Rough figures, taken from calculations and perturbed at random

- baddeleyite (ZrO2), Ca on the Zr sublattice directly beside Sr substituting for Zr: approximate HSE06 (remark: the host may rearrange around Ca_Zr–Sr_Zr(+1); a lower state of Ca_Zr–Sr_Zr(+1) may be missing; the host may rearrange around Ca_Zr–Sr_Zr(0)) depth of the +1/0 level below the CBM 4.08 eV